| Crystal | Symmetry | Case | Functional | Remark | Result |
|---|---|---|---|---|---|
| BaKNbS4 | Pm, monoclinic | - | ML-r²SCAN+rVV10 | - | ΔE_f -1.66 eV per atom |
| Sn2VF8 | C2/m | - | ML-r²SCAN+U | - | effective mass of electrons 21.4 m0 |
| Ag2AlGaMoO7 | P-3m1, trigonal | H_i center | ML-r²SCAN with HSE06 band edges | further charges may be stable | (0/1-) defect level above the top of the valence band 2.67 eV |
| amorphous Si51P25B24 oxide | - | - | ML-r²SCAN+rVV10 | a learned potential made the glass | ρ 2.23 g/cc |